Neither calculated nor measured, every value below is a machine-learned model's estimate of what the named method would find. Some random noise has been added.

If you need the binding energy of the complex for neutral defects (positive if bound) for the Pt(Ge)-Cu(Si) complex in zinc-blende Si0.5Ge0.5 (ordered alloy), ML-predicted HSE06 gives 0.63 eV.
Within ML-predicted HSE06, the binding energy (positive if they attract) (between neutral defects) for the Nb-N pair (Nbᵢ–N_Ge) in zinc-blende SiGe (an ordered alloy) comes to about 1.86 eV.
Based on ML-predicted HSE06, the E_b (neutral defects, positive if bound) for a nearest-neighbor Ta_Si–Hf_Si pair in diamond cubic Si is estimated at 2.4 eV.
For a pair made of substitutional Ta and substitutional Zr in Si, the ML-predicted HSE06 association energy (neutral defects, positive = bound) is about 2.40 eV.
For the Na-F pair (Na_Ge–F_i) in zincblende Si0.5Ge0.5 (alloy with ordered site occupancy), the pair binding energy for neutral defects (> 0 is attractive) expected from ML-predicted HSE06 is about 2.2 eV.
[ML-predicted HSE06] The pair binding energy (positive means attraction) for neutral pair from neutral constituents for the Hf–H complex (HfGe–HSi) in zinc-blende Si0.5Ge0.5 (atomically ordered alloy) is 2.4 eV.
The ML-predicted HSE06 data give the total complex binding energy (summed formation energies of the neutral constituents minus that of the neutral cluster) for a vacancy whose nearest neighbours include two Te and two Mg in diamond cubic Si (Fd-3m) as 9.0 eV.
What does ML-predicted HSE06 give for the pair binding energy (energy released on pairing) for neutral pair from neutral constituents of Cr on Ge's site next to Zn on Si's site in zinc-blende SiGe (F-43m, an ordered alloy)? about 0.3 eV.
The binding energy Eb (isolated defects minus complex) for neutral pair from neutral constituents that ML-predicted HSE06 assigns to a pair made of a hafnium interstitial and rhenium substituting for germanium (Hf_i–Re_Ge) in zinc-blende SiGe (ordered alloy phase) is 2.1 eV.
If you need the pairing energy (neutral defects, isolated defects minus complex) for Sc on Ge's site next to Sc on Si's site in zinc-blende SiGe (F-43m, an ordered alloy), ML-predicted HSE06 gives 2.2 eV.
The ML-predicted HSE06 binding energy (positive if they attract) (between neutral defects) for the $\mathrm{Ni_{i}}$–$\mathrm{Mg_{Si}}$ pair in diamond cubic Si (Fd-3m) is 1.49 eV.
Within the ML-predicted HSE06 approximation, the binding energy (positive if they attract) (between neutral defects) for a manganese interstitial defect next to vanadium on a lattice site in diamond-cubic germanium takes the value about 1.8 eV.
We report the ML-predicted HSE06 interstitial trapping energy (energy before capture minus energy after, neutral charge states throughout) for the SeV cluster in Si after capturing an interstitial Na atom as 2.3 eV.
This section concerns W at an interstitial site held at the vacancy-centred Bi3V cluster in Si, whose neutral-interstitial binding energy in ML-predicted HSE06 is 1.49 eV.
For the Re_Si–Na_i pair in Si-I, ML-predicted HSE06 gives the Eb (isolated defects minus complex) for neutral defects as 1.55 eV.
